Formula & Symmetry & Functional & R(633 nm) [%] \\
\hline
yttrium palladium silicide Y$_{2}$Pd$_{3}$Si$_{5}$ & Ibam & ML-r2SCAN meta-GGA & 50.9 \\
intermetallic Sc$_{3}$Sn$_{5}$Pd$_{8}$Au & I4/mmm & ML-r2SCAN meta-GGA & 56.8 \\
La2Ni3AlGe4 & P4mm & ML-r2SCAN meta-GGA & 47.4 \\
Mg6CrTi5 & R3 & ML-r2SCAN meta-GGA & 60.9 \\